Properties predicted by machine learning (not first-principles results):

Compound & Space group & Case & Theory & Remark & Result \\
\hline
orthorhombic RuZnSrOF₈ & Pca2₁ & Fᵢ diffusion, ion charge: 1, path: the easiest & ML-HSE06 on a learned potential's paths & - & migration barrier 0.37 eV \\
film of Al₀.₉Zn₀.₁O₁.₄₅ on indium phosphide & - & - & ML-r2SCAN with hybrid band edges & a learned potential made the glass; this method failed a lab check & electron barrier 2.54 eV \\
monoclinic W₃Hf₃Ca₃Sr₈O₂₆ & P2₁/c & (111) surface & ML-r2SCAN & - & surface energy 1.25 J/m2 \\
Y2Hf5Zr5O24 & P-42m & - & ML-HSE06 & - & electronic permittivity 4.52 \\